Approximate values from a learned model for possibly hypothetical materials (not first-principles results).

| Formula | Functional | Remark | Work of separation [J/m²] |
|---|---|---|---|
| Sr3SiO(100) [Pnma] covered by SrS(100) [Fm-3m] | ML-r2SCAN+rVV10 | this method failed a lab check | 0.57 |
| PtGeSe(010) [Pca21] covered by SiGe(110) [F-43m] | ML-r2SCAN+rVV10 | this method failed a lab check | 1.59 |
| NbAs(001) [I41md] covered by Ni3P(110) [I-4] | ML-r2SCAN+rVV10 | this method failed a lab check | 3.92 |
| K2Se3(010) [Cmc21] covered by W2B(001) [I4/mcm] | ML-r2SCAN+rVV10 | this method failed a lab check | 2.94 |
| Nb2Se(001) [C2/m] covered by InSb(110) [F-43m], fit 3 | ML-r2SCAN+rVV10 | this method failed a lab check | 0.69 |
| RbAu(100) [Pm-3m] covered by LaCd(100) [Pm-3m] | ML-r2SCAN+rVV10 | this method failed a lab check | 1.88 |
| Bi2GeTe4(0001) [R-3m] covered by Pr2O2S(0001) [P-3m1] | ML-r2SCAN+rVV10 | this method failed a lab check | 0.32 |
| Ta2Si(101) [I4/mcm] covered by Na(100) [Im-3m] | ML-r2SCAN+rVV10 | this method failed a lab check | 1.26 |
| Ta5Si3(211) [I4/mcm] covered by ScB2(10-11) [P6/mmm] | ML-r2SCAN+rVV10 | this method failed a lab check | 3.75 |
| AlInN2(100) [Pmc21] [wurtzite (11-20)] covered by ThGe(100) [Fm-3m] | ML-r2SCAN+rVV10 | this method failed a lab check | 2.06 |
| Ba3V2O8(01-12) [R-3m] covered by Lu2Ti2O7(110) [Fd-3m] | ML-r2SCAN+rVV10 | this method failed a lab check | 1.15 |
| Cmcm SnSe(010) on R-3m Bi2Te3(0001) | ML-r2SCAN+rVV10 | this method failed a lab check | 0.36 |
| GaS(0001) [P63/mmc] covered by MgF2(110) [P42/mnm] | ML-r2SCAN+rVV10 | this method failed a lab check | 0.22 |
| Tl2PtCl6(110) [Fm-3m] covered by CuAl2(211) [I4/mcm] | ML-r2SCAN+rVV10 | this method failed a lab check | 0.97 |
| GdScO3(100) [Pnma] covered by HoMg(110) [Pm-3m], fit 2 | ML-r2SCAN+rVV10 | this method failed a lab check | 2.04 |
| NbB(010) [Cmcm] covered by CuAl2(110) [I4/mcm] | ML-r2SCAN+rVV10 | this method failed a lab check | 4.12 |
| SrF2(111) [Fm-3m] covered by PbZrO3(001) [Pbam] | ML-r2SCAN+rVV10 | this method failed a lab check | 0.88 |
| MnAl(001) [P4/mmm] covered by PdSi(011) [Pnma] | ML-r2SCAN+rVV10 | this method failed a lab check | 3.08 |
| Pnma NiGe(101) on I-42d CuInSe2(101) | ML-r2SCAN+rVV10 | this method failed a lab check | 1.34 |
| MoTe2(0001) [P63/mmc] covered by Zr3GeO8(001) [I-42m] | ML-r2SCAN+rVV10 | this method failed a lab check | 0.38 |
| Cmc21 Rb2Se3(010) on I-42m Cu2ZnSiTe4(001) | ML-r2SCAN+rVV10 | this method failed a lab check | 0.56 |
| MoSe2(0001) [P63/mmc] covered by CaPtO3(011) [Cmcm] | ML-r2SCAN+rVV10 | this method failed a lab check | 0.50 |
| Si2N2O(110) [Cmc21] covered by SiSe2(100) [Ibam] | ML-r2SCAN+rVV10 | this method failed a lab check | 0.39 |
| YCuO2(11-22) [P63/mmc] covered by MgGeAs2(001) [I-42d] | ML-r2SCAN+rVV10 | this method failed a lab check | 1.51 |